Machine-learning estimates, not calculations

CuAu-I ordered InGaAs2 [P-4m2], single In vacancy adjacent to one Sr atom in place of a host Ga atom, an ordered alloy / estimated HSE06 (remark: shallow levels aren't counted) / transition level above valence band (0/-1): 0.37 eV
alpha-quartz SiO2, Zn on the Si sublattice paired with F substituting for O at nearest-neighbour distance / surrogate HSE06 (remark: shallow levels aren't counted) / depth of the +1/0 level below the CBM: 7.16 eV
4H-SiC, nearest-neighbor pair of a Mn interstitial and a C_Si substitution / estimated HSE06 / fixed-charge binding energy for C_Si(0) + Mn_i(0) → C_Si–Mn_i(0): 1.59 eV
AlN [P63mc], interstitial Hf atom with charge +4, wurtzite / ML-estimated HSE06 / rate-limiting migration barrier: 1.95 eV
monoclinic HfO2 [P21/c], extra, interstitial F atom paired with interstitial N / ML-HSE06 / pair binding energy (F_i(0) + N_i(+3) → F_i–N_i(+3)): 0.87 eV
silicon, extra, interstitial Si atom beside an I_Si substitution / ML-predicted HSE06 (remark: shallow levels aren't counted) / +1/0 level, VBM-referenced: 0.9 eV
hafnon (HfSiO4), one Ag atom in place of a host Hf atom next to Mg occupying one Hf site / ML-predicted HSE06 (remark: shallow levels aren't counted) / distance of the -3/-4 level below the conduction band: 4.86 eV
SiGe, 0 state of interstitial Ni atoms, ordered zinc-blende / ML-r2SCAN / activation energy for migration: 0.57 eV
zinc-blende ZnSe, one In atom in place of a host Zn atom as a nearest neighbour of the Se monovacancy / estimated HSE06 (remark: shallow levels aren't counted) / transition level above valence band (+3/+1): 0.65 eV
Al2O3 [C2/m], interstitial Ba atoms carrying total charge +2, θ-phase / ML-r2SCAN / migration barrier: 1.31 eV
β-Ga2O3, Ti in place of one Ga atom paired with W substituting for Ga / ML-HSE06 / neutral-state association energy: 0.02 eV
rhombohedral LiTaO3, interstitial As atom, q = +5 / ML-predicted r2SCAN / activation energy for migration: 3.1 eV